Estimates, from a fitted model

Columns: ML-estimated thermal conductivity k [W/(m K)]; ML-estimated bulk modulus [GPa]
MgSc2Te4 1.95, 44.4
SbI3F8 1.02, 15.2
AgSnCl5 0.469, 13.9
Tl3Sb0.9Bi0.1S3 0.377, 20.7
Pr3Ga5O12 6.4, 162
PtTe3O8 2.92, 64
Cu0.88Ag0.1In0.8Ga0.2Te2 2.15, 43.2
Hg2P2H4S9 1.02, 16.7
Ho2Bi2O7 (Fd-3m, No. 227) 1.31, 143
Zr2SbBr 4.24, 72
NaAs2 1.32, 25.6
BaBe2Sb2 3.88, 50.1
CrS8V4 2.26, 85
Al0.3Yb1.7Si2O7 4.34, 150
AlVFe1.98O0.02 24.5, 210
Zn2Ge 21.4, 71
SbZnTe3 0.76, 30.7
InAg3Se3 0.300, 40.0
V2PtO6 7.1, 100
KAgS 1.07, 32.6
MnFeSi 11.7, 134
Sr5Ga2Sb6 1.09, 40.0
BaAlAg3GeSe6 0.293, 44.2
SmTlO2 1.59, 79
Sr0.8Ba0.2O 2.80, 88
Na6CdS3O13 1.54, 48.6
SrMg2P2O8 1.92, 73
SnS0.92Se1.08 4.03, 31.9
YPdSn 15.6, 98
La0.995Nd0.005VO4 4.69, 102
MnPO3 (C2/m, No. 12) 3.72, 98
BaLa2Te4 0.91, 40.2